Estimates, from a fitted model

For each compound: ML-estimated volume per atom [Å^3]; ML-estimated elastic modulus [GPa]; ML-estimated fusion temperature [K]; ML-estimated Vickers hardness [GPa]; ML-estimated formation energy [eV atom⁻¹]
Sr17Sm16Zn8Pt4O57 (I4/m): 14.04 152 1900 7.8 -2.95
GdO8P2Rb3 (P21, #4): 16.02 66 1500 3.3 -2.90
Ti5Sb3P (P63/mcm, #193): 18.03 161 1900 6.1 -0.83
ordered CdGe0.5Si0.5As2: 24.1 80 1000 5.5 -0.15
KRb2F6 (I4/mmm, #139): 18.44 20.6 580 0.79 -1.96
Tl9Ni13: 15.89 102 1100 3.8 0.03
Cr3Ga4Al (Pmmm, #47): 14.45 150 1200 4.4 -0.14
LiSi2BH2O7: 9.91 96 1000 5.6 -2.51
TbGeAg2: 19.66 98 1400 2.7 -0.49
ZnH8C4N2O2F2: 9.40 26.0 480 1.6 -0.72
Li2CdH4 (I41/acd, #142): 10.60 51 590 2.1 -0.19
CsLiMoH4O6 (Pbca, #61): 13.57 25.9 650 1.7 -1.63
Rb3Ta5O14: 14.99 171 1900 7.6 -2.95
CdH8N3O6P2: 9.51 40.5 690 1.6 -1.20
Nd9Sb5O5: 24.8 88 2000 4.7 -2.33
LuCd4B3S10: 20.6 51 1200 2.7 -0.83
NbC4Fe4: 9.38 306 1700 15 -0.09
ScRu4P12 (Im-3, #204): 14.90 248 1700 12 -0.65
Sr4Nd2Cu2O9: 14.45 157 2000 6.2 -2.75
Rb0.4K2.6EuC6O15: 13.95 40.7 870 3.3 -1.92
K2CaGd2Si4O12F2: 14.05 101 1700 6.1 -3.38
YMg2TaN4 (Pmn21, #31): 13.32 183 2100 11 -1.40
Rb3Cu20Te13: 22.1 43.1 1100 1.2 -0.29
V6RuSb2: 15.25 184 1800 6.7 -0.27
K2Li14Nd3O14: 11.03 136 1500 4.5 -2.43
MgGeSeO6: 10.44 187 1300 7.3 -1.72
Mo3H5WCl4O3: 15.18 36.6 680 2.7 -1.00
VCeSe2O7: 14.06 80 1200 4.7 -2.07
Cs2NaY3As4O16: 16.46 79 1600 4.4 -2.50
Na2CuH4Cl4O2 (P42/mnm, #136): 15.14 26.7 550 1.6 -1.30
Yb4Fe5Ge6 (Cmc21, #36): 17.10 121 1400 5.4 -0.50
Nb13Na12Cl2B2OZn: 21.1 64 1200 2.9 -0.33